Note: every value here is a machine-learned estimate of the named method's result; none was calculated or measured. Some random noise has been added.

The table lists the ML-predicted HSE06 hybrid DFT binding energy (positive if they attract) (between neutral defects) for the Co–N complex (Co_{i}–N_{i}) in 2H-WSe2 as about 1.0 eV.
What does ML-predicted HSE06 hybrid DFT give for the association energy (neutral pair from neutral constituents, positive = bound) of the (Ca_Si + Se_O) complex in sinoite (disilicon dinitride oxide)? about 1.9 eV.
For the solute segregation energy (energy with the dopant at its preferred interface site less that with it in the semiconductor) of the Nb_i defect placed at the K (bcc)-on-SiGe(110) interface (remark: an idealized interface), ML-predicted r2SCAN meta-GGA yields about -1.7 eV.
Q: What is the ML-predicted r2SCAN meta-GGA segregation energy for Sb occupying one Si site at the interface between Mg and SiGe(110) (remark: an idealized interface)? A: -1.38 eV.
Using ML-predicted HSE06 hybrid DFT, we find that the binding energy (positive if bound) for neutral defects for N on Te's site next to interstitial S in zinc-blende CdTe (F-43m) is 1.6 eV.
ML-predicted HSE06 hybrid DFT puts the binding energy E$_{b}$ (energy released on pairing) for neutral pair from neutral constituents for the F$_\text{N}$-Pd$_\text{i}$ associate in zinc-blende BN at 4.4 eV.
